Estimated by a model fitted to DFT

1. SiC, Fe atom at an interstitial site [+3], 4H: surrogate r2SCAN migration barrier 2.79 eV